Approximate values from a learned model:

When a film of HfY on a-Al2O3 is calculated with ML-r²SCAN (remark: a learned potential made the glass), the unrelaxed work of separation is 3.72 J/m².
When Ti7Fe15Co2S32 (space group P4/mmm) is calculated with ML-r²SCAN (remark: without LO-TO splitting), the highest zone-center phonon frequency is 406 cm⁻¹.
When NiFeP4O12 (space group Amm2) is calculated with ML-r2SCAN+U and HSE06, the static dielectric constant is 5.53.
We ran ML-HSE06 on monoclinic V5O2S6 (space group C2/m) and found that its predicted band gap is 0.41 eV.